Estimated by a model fitted to DFT

Compound & System & Theory & Binding energy (positive if they attract) (between neutral defects) [eV] \\
\hline
baddeleyite-type HfO2 & Nb on Hf's site next to interstitial C & ML-HSE06 & 1.13 \\